Properties predicted by machine learning for real and hypothetical materials:

| compound | space group | theory | remark | result |
|---|---|---|---|---|
| ScV3In4Au12 | I4/m | ML-r2SCAN meta-GGA | - | estimated energy gap 0.00 eV |
| non-crystalline Se45S38As17 | - | ML-HSE06 hybrid DFT | a learned potential made the glass | estimated electronic gap not counting tail states 2.46 eV |